Rough figures, taken from calculations and perturbed at random.

Within the approximate HSE06 + SOC approximation, the barrier height for electrons going from In0.0625Al0.9375As0.3125Sb0.6875 to In0.5625Al0.375Ga0.0625As for the In0.0625Al0.9375As0.3125Sb0.6875/In0.5625Al0.375Ga0.0625As heterojunction, coherently strained to (001)-oriented GaAs0.1875Sb0.8125 takes the value -1.01 eV.
Turning to Si0.09375Ge0.90625/AlAs on Ge(110) (remark: this method failed a lab check: barrier for electrons), the approximate HSE06 + SOC barrier height for electrons going from Si0.09375Ge0.90625 to AlAs amounts to 0.00 eV.
Question: For AlN/Al0.75Ga0.25N on Al0.75Ga0.25N(0001), what is the barrier height for electrons going from AlN to Al0.75Ga0.25N in approximate HSE06 + SOC? Answer: about -0.40 eV.
Here the barrier height for electrons going from In0.5Ga0.5As to In0.875Al0.125As for the InGaAs (In fraction 0.5)/InAlAs (In fraction 0.875) heterojunction, coherently strained to (110)-oriented InP is given by approximate HSE06 + SOC as 0.12 eV.
What does approximate HSE06 + SOC give for the barrier height for electrons going from Ge to Si0.96875Ge0.03125 of the Ge/SiGe (Ge fraction 0.03125) heterojunction, coherently strained to (001)-oriented Si? -0.64 eV.
Evaluating the barrier height for electrons going from AlAs0.5P0.5 to Al0.125Ga0.875P for the AlAsP (P fraction 0.5)/AlGaP (Al fraction 0.125) heterojunction, coherently strained to (001)-oriented AlP with approximate HSE06 + SOC gives about 0.71 eV.
Applied to the Y0.5Bi0.5GaO3/KNb0.75Sb0.25O3 heterojunction, coherently strained to (001)-oriented PbTiO3 (remark: this method failed a lab check: barrier for electrons), approximate dielectric-dependent hybrid + SOC gives the barrier height for electrons going from Y0.5Bi0.5GaO3 to KNb0.75Sb0.25O3 as about -1.79 eV.
